Crystal & Functional & Remark & Young's modulus (Y) [GPa] \\
\hline
amorphous Hf44Si26Zr15B15 oxide & ML-r²SCAN+rVV10 & a learned potential made the glass & 102 \\